| Compound | Space group | Functional | dip reflectance [%] |
|---|---|---|---|
| Y2Cr3Ga2Ni3Sn2 | #160 | ML-r2SCAN meta-GGA | 43.2 |